Machine-learning estimates, not calculations

Calculations on migration of the Mn interstitial in wurtzite OZn (triply positive) with ML-predicted r²SCAN yield a migration barrier of 0.86 eV. Calculations on diffusion of the Ti_Si-V_Si complex in 4H-CSi (doubly positive) with ML-r²SCAN yield a migration barrier of 5.52 eV. With ML-predicted HSE06, we obtain for diffusion of the Sn_Ga-V_Ga complex in zinc-blende GaSb (net charge 0) a migration barrier of 1.74 eV. With ML-predicted HSE06, we obtain for migration of the Au interstitial in tetragonal O2Zr (singly negative) a migration barrier of 1.52 eV. With ML-r²SCAN, we obtain for migration of the Pt interstitial in β-Ga2O3 (singly positive) a migration barrier of 0.6 eV. With ML-r²SCAN, we obtain for Cr migration by the interstitial mechanism in TiO2 (I41/amd) (anatase, charge +1) a migration barrier of 0.86 eV. Calculations on Be migration by the vacancy mechanism in CdTe (F-43m) (zinc-blende, on Cd's site, paired with a vacancy of Cd, charge -2) with estimated HSE06 yield a migration barrier of 1.7 eV. With ML-estimated HSE06, we obtain for diffusion of the I_Si-V_Si complex in diamond-cubic Si (singly negative) a migration barrier of 1.83 eV. With ML-r²SCAN, we obtain for migration of the Co interstitial in polar orthorhombic HfO2 (doubly positive) a migration barrier of 2.63 eV. With ML-predicted HSE06, we obtain for migration of the Mn interstitial in rutile GeO2 (net charge +4) a migration barrier of 1.47 eV.